Output of a DFT surrogate for possibly hypothetical materials:

We ran ML-DFT-r2SCAN on an Os3Nb electrode on Al2O3 (remark: a learned potential made the glass; this method failed a lab check) and found that its effective work function is 4.34 eV.
When a Mg3Mo electrode on Al2O3, interfacial oxygen 4.5 nm⁻² is calculated with ML-DFT-r2SCAN (remark: a learned potential made the glass; this method failed a lab check), the effective work function is 3.34 eV.
We ran ML-DFT-r2SCAN on a Co3Zr electrode on ZrO2 (remark: a learned potential made the glass; this method failed a lab check) and found that its effective work function is 3.96 eV.
We ran ML-DFT-r2SCAN on a crystalline CrNb electrode on SiO2 (remark: a learned potential made the glass; this method failed a lab check) and found that its effective work function is 3.86 eV.
When crystalline Hf3TaC4 on amorphous HfO2 with 7 O/nm² between them is calculated with ML-DFT-r2SCAN (remark: a learned potential made the glass; this method failed a lab check), the effective work function is 3.66 eV.
We ran ML-DFT-r2SCAN on crystalline HfN on amorphous ZrO2 (remark: a learned potential made the glass; this method failed a lab check) and found that its effective work function is 3.43 eV.
We ran ML-DFT-r2SCAN on a crystalline Sb3TiN4 electrode on HfSiO4, interfacial oxygen 7 nm⁻² (remark: a learned potential made the glass; this method failed a lab check) and found that its effective work function is 5.31 eV.
When a Ti3Si electrode on Al2O3 is calculated with ML-DFT-r2SCAN (remark: a learned potential made the glass; this method failed a lab check), the effective work function is 3.75 eV.